Ba7Ti4Al4O21 is described by an ML-estimated C12 of 93 GPa.

Here, Si₃C₂ has an ML-estimated second-order elastic constant C12 of 100 GPa.

The room-temperature ML-estimated C12 of RbCsCl₂ is 7.9 GPa.

Among its properties, VAl0.04Si1.96 has an ML-estimated elastic constant C12 of 62 GPa.